Approximate values: calculated results with some random noise added.

Within approximate HSE06, the migration energy barrier Em parallel to the (0 0 1) plane for v_S-mediated N_S diffusion in bulk 2H-molybdenum(IV) sulfide (singly positive) (remark: In r2SCAN, at the highest saddle, a mostly empty level lies below the host's valence edge, so the defect may not quite hold this charge there) comes to 3.20 eV.
For In substituting for Si on the film side of the interface between Si and amorphous Ti0.50Si0.50 (sample 3, site 1, coordinated by 4 Ti and 3 Si), we find the approximate r2SCAN (VASP, relaxed, k points: 4, spin orbit: False) E_seg relative to the bulk to be about -0.7 eV.
For a system consisting of H_i–O_i in corundum (aluminium oxide), the approximate HSE06 (+2/+1) defect level below the bottom of the conduction band is 7.4 eV.
This section concerns Be_Al–S_N in aluminium nitride, whose (+1/0) defect level above the top of the valence band in approximate HSE06 is -0.03 eV.
Within approximate r2SCAN (VASP, unrelaxed), the shift in the Schottky barrier for electrons for As-doped a-Ti0.50Si0.50/Si contact sample 14 (dopant on Si site 3, layer 1, coordination: 4 Ti + 2 Si) comes to about 0.12 eV.
Here the dopant segregation energy (interface minus Si bulk) for Ge on (110) Si with Se substitution for either Ge or Si at the interface (0.8×10¹⁴ atoms/cm²) is given by approximate r2SCAN as -0.11 eV.
The (+4/+3) defect level above the top of the valence band that approximate PBE0 assigns to C on O's site next to Si on Hf's site in monoclinic HfO2 (P21/c) is about 3.23 eV.
We consider the ScPt(110)/TiC(100) interface, for which the approximate r2SCAN+rVV10 work of separation W_sep is about 2.4 J/m2.
Within the approximate r2SCAN+rVV10 with HSE06 band edges approximation, the valence band step from ZnTe to TlCl for the TlCl(110)/ZnTe(110) heterojunction takes the value -1.22 eV.
The short answer is that the approximate HSE06 partition energy E_part (in In0.25Ga0.75As − in GaAs) for Se_As at the In0.25Ga0.75As/GaAs(001) interface (1.56×10¹⁴ atoms/cm²) is -0.09 eV.
If you need the work of separation W_sep for the ScRh3(100)/CuInTe2(001) interface (remark: this method failed a lab check: work of separation), approximate r2SCAN+rVV10 gives about 2.8 J/m2.
Within approximate r2SCAN, the E_form(vacancy) for vacancy-mediated vanadium diffusion on the Ru sublattice in ruthenium metal comes to about 2.85 eV.
The ΔE_seg per defect that approximate r2SCAN (VASP, on a learned potential's structure, cutoff ev: 450, grain ang: 14, mesh ang: 32, relaxed ang: 9, semicore: True) assigns to a Σ3(112) molybdenum grain boundary modeled in a 3-fold supercell with an interstitial oxygen impurity at site 2 is -1.7 eV.
The approximate PBE0 number for the (+2/0) defect level above the top of the valence band of B on Si's site next to C on N's site in Si2N2O (Cmc21) (remark: B_Si–C_N(+2) has rearranged away from the named sites; the host may rearrange around B_Si–C_N(+2); B_Si–C_N can rearrange into a lower defect) is about 1.93 eV.
With the approximate r2SCAN functional, the Eb (energy released on pairing) for v_O^{0} + v_O^{+1} ⇌ (v_O–v_O)^{+1} for v_O–v_O in bromellite (beryllia) works out to 0.0 eV.
The Eb (energy released on pairing) for Ge_Si^{0} + Si_C^{+1} ⇌ (Ge_Si–Si_C)^{+1} that approximate r2SCAN assigns to Ge on Si's site next to Si on C's site in 4H-SiC (P63mc) (remark: Ge_Si–Si_C(+1) can rearrange into a lower defect) is -0.2 eV.
Using approximate HSE06, we find that the Eb (energy released on pairing) for neutral pair from neutral constituents for O_P–Si_Ga in gallium(III) phosphide is about 1.32 eV.
